Machine-learning estimates, not calculations

crystal & symmetry & system & functional & remark & result \\
\hline
c-In2O3 & - & fluorine–beryllium defect pair (F_{i}–Be_{In}) & ML-predicted hybrid DFT (HSE06) & shallow levels aren't counted & ε(0/-) − E_v 1.37 eV \\
zircon-type ZrSiO4 & - & indium–gallium defect pair (InSi–GaZr) & surrogate hybrid DFT (HSE06) & shallow levels aren't counted & ε(0/-) − E_v 1.05 eV \\
HfZrO4 & Pc & Cd on Zr's site next to Ti on Hf's site, an ordered alloy & surrogate hybrid DFT (HSE06) & shallow levels aren't counted & ε(3-/4-) − E_v 5.41 eV \\
wurtzite BeO & P63mc & antimony–fluorine defect pair (SbBe–FO) & estimated hybrid DFT (HSE06) & shallow levels aren't counted & ε(2+/0) − E_v 5.28 eV \\
diamond cubic Si & Fd-3m & W on Si's site next to interstitial Cu & estimated hybrid DFT (HSE06) & shallow levels aren't counted & ε(3+/2+) − E_v 0.05 eV \\
alpha-SnO & P4/nmm & vacancy–arsenic defect pair (VSn–AsO) & estimated hybrid DFT (HSE06) & shallow levels aren't counted & ε(0/-) − E_v 0.35 eV \\
4H-SiC & P63mc & Li on C's site next to Sn on Si's site & surrogate hybrid DFT (HSE06) & shallow levels aren't counted & ε(2+/+) − E_v 0.49 eV \\
wurtzite GaN & P63mc & F on N's site next to interstitial Li & ML-predicted hybrid DFT (HSE06) & shallow levels aren't counted & ε(3+/+) − E_v 1.96 eV \\
monoclinic HfO2 & P21/c & yttrium–tellurium defect pair (YHf–TeO) & surrogate hybrid DFT (HSE06) & shallow levels aren't counted & ε(+/-) − E_v 2.29 eV \\
zinc-blende SiGe & F-43m & vanadium replacing silicon adjacent to strontium replacing silicon, chemically ordered alloy & ML-predicted hybrid DFT (HSE06) & shallow levels aren't counted & ε(-/2-) − E_v 0.86 eV \\
alpha-Al2O3 & R-3c & zirconium–selenium defect pair (ZrAl–SeO) & estimated hybrid DFT (HSE06) & shallow levels aren't counted & ε(+/0) − E_v 5.98 eV \\
2H-WS2 & P63/mmc & La on W's site next to a vacancy of S & ML-estimated hybrid DFT (HSE06) & shallow levels aren't counted & ε(-/2-) − E_v 0.9 eV \\
C & Fd-3m & Be on C's site next to interstitial Fe & ML-hybrid DFT (HSE06) & shallow levels aren't counted & ε(+/0) − E_v 1.39 eV \\
alpha-quartz GeO2 & P3121 & zinc–oxygen defect pair (ZnGe–OGe) & ML-estimated hybrid DFT (HSE06) & shallow levels aren't counted & ε(0/-) − E_v 2.39 eV \\
β-Ga2O3 & C2/m & C on O's site next to interstitial K & estimated hybrid DFT (HSE06) & shallow levels aren't counted & ε(+/-) − E_v 3.31 eV \\
2H-MoS2 & P63/mmc & tantalum–molybdenum defect pair (TaMo–MoS) & surrogate hybrid DFT (HSE06) & shallow levels aren't counted & ε(0/-) − E_v 1.15 eV \\